ML estimates (not calculations)

When orthorhombic K3Ga2Re3F20 [Pmc21, no. 26] is calculated with ML-r2SCAN meta-GGA, the heat of formation is -2.67 eV/atom.